Values estimated by a neural network for real and hypothetical materials

ML-r2SCAN+rVV10 run on a-(In2O3)0.419(Nb2O5)0.194(SnO2)0.258(ZnO)0.129 (remark: a learned potential made the glass) finished: gravimetric density = 6.24 g/cm3
ML-r2SCAN+rVV10 run on Na2MnHf2Se6 in C2/m finished: predicted band-gap energy = 1.25 eV
ML-r2SCAN+rVV10 with HSE06 band edges run on Fm-3m LiCl(100) on Ia-3 Y2O3(110), fit 2 finished: valence band offset (LiCl relative to Y2O3) = -0.57 eV
ML-r2SCAN+rVV10 with HSE06 band edges run on Cu(111)/CdO(100), coincidence cell 2 (remark: this method failed a lab check) finished: electron injection barrier = -0.84 eV
ML-r2SCAN run on CrN3Sr3 in Cmcm, #63 finished: optical dielectric constant calculated with r2SCAN = 7.32
ML-r2SCAN run on LaPd8Y3 in R3m, #160 finished: heat of formation = -0.82 eV per atom
ML-HSE06 run on Ag2CdSiSe2S2 in C2 finished: predicted band-gap energy = 1.78 eV
ML-r2SCAN+rVV10 run on F3InSn in Cm, #8, (001)-oriented surface finished: ionization energy = 5.08 eV
ML-r2SCAN+rVV10 on a learned potential's paths run on Be3CdTe4 in P-43m, #215, Te_i migration, path: the easiest finished: activation energy for migration = 0.18 eV
ML-r2SCAN+rVV10 with HSE06 band edges run on Fm-3m YH2(111) on R-3 MgTiO3(0001) (remark: this method failed a lab check) finished: electron injection barrier = 0.59 eV
ML-r2SCAN run on a-Mo56Te44 (remark: a learned potential made the glass; the modulus is about 15% above a fully relaxed glass's) finished: modulus of elasticity in tension = 51.3 GPa
ML-r2SCAN run on CoPY2 in Amm2, #38 finished: plasma frequency = 1.87 eV
ML-r2SCAN run on Cd3Se4TeZn2 in C2, #5, absolute temperature 300 K finished: monoisotopic lattice thermal conductivity = 4.0 W/(m·K)
ML-HSE06 run on LaSF (lanthanum fluorosulfide) in P21/c, #14 finished: predicted band-gap energy = 3.61 eV
ML-r2SCAN run on CaNi2P2 in P4/nmm finished: heat of formation = -0.86 eV per atom
an ML model of the study of adsorption in HSE06 (starting from r2SCAN's structures) run on LaLuO4Sr in Pca21, #29, (100)-oriented surface finished: ΔE_F* (HSE06) = 0.22 eV
ML-r2SCAN with HSE06's shift run on amorphous Si64Ca36 oxide (remark: a learned potential made the glass; this method failed a lab check) finished: predicted Tauc band gap = 6.52 eV
ML-r2SCAN run on amorphous As50Ta38Mg12 oxynitride with 33% N (remark: a learned potential made the glass) finished: predicted E_g (with band tails) = 2.43 eV
ML-r2SCAN run on Y3La3PtGe2 in P-62m finished: bulk modulus B_0 = 61 GPa
ML-HSEsol run on Cd11GaSe8Zr4 in P1, #1 finished: predicted band-gap energy = 0.00 eV
ML-r2SCAN+rVV10 with HSE06 band edges run on Cu2HgGeS4(110)/cubic La2O3(110) junction finished: valence band offset (Cu2HgGeS4 relative to La2O3) = 1.35 eV
ML-r2SCAN with HSE06 band edges run on α-dibismuth trimolybdenum dodecaoxide, F substituting for O (F_O) (remark: further charges may be stable) finished: (+1/0) donor level above the valence band = 2.90 eV
ML-r2SCAN+rVV10 with HSE06 band edges run on SrSe(100)/ZnTe(111)B junction finished: valence band offset (SrSe relative to ZnTe) = -0.89 eV
ML-r2SCAN on a learned potential's paths run on Cr2NRu2 in R-3m, #166, N vacancy diffusion, path: the easiest finished: activation energy for migration = 2.65 eV